A fitted model's guesses for materials that may not exist (not first-principles results)

W7SnCa23PoO48 (P-1) / ML-r2SCAN / E: 169 GPa
C8H18MnSc16O6 (P-1) / ML-r2SCAN+rVV10 / energy separation to the next valence band of the same spin: 0.14 eV
BiScS3 (P21/m), Mg on Sc's site / ML-HSE06 (remark: further charges may be stable) / acceptor level (0/-) below Ec: 1.8 eV
ZnLa2Sr5 (Pbam) / ML-r2SCAN / root-mean-square Fermi velocity: 2.0 ×10⁵ m/s
Al4Pd8La (I4/mmm) / ML-r2SCAN / E: 121 GPa
Rh4Sr3Ge4 (I-43m) / ML-r2SCAN / imaginary dielectric function ε2(633 nm): 12
NaBa3OsO6 (R-3c) / ML-r2SCAN+U / magnetic ordering temperature in the mean-field approximation: 25 K
CeAg3S4 (P-43m) / ML-r2SCAN / heat capacity per unit mass at constant volume and 298 K: 0.32 J g⁻¹ K⁻¹